formula  space group  functional  ΔE to next CB (same spin) [eV]
Cr6NiGe3Sb6S3O39  P21/m  ML-r2SCAN+U  0.06
La2MnBiO6  P21/c  ML-r2SCAN+U  0.10
MnMo2(PO4)3  #167  ML-r2SCAN+U  0.01
Cs2BaUSe4  #10  ML-r2SCAN+rVV10  0.16
CaInVF6  #149  ML-r2SCAN+U  2.00
K2Rb2IrO4  P21/c  ML-r2SCAN  0.01
K2ScCrO4  #10  ML-r2SCAN+U  0.16
Ce3Si2Se8Cl  #15  ML-r2SCAN  0.00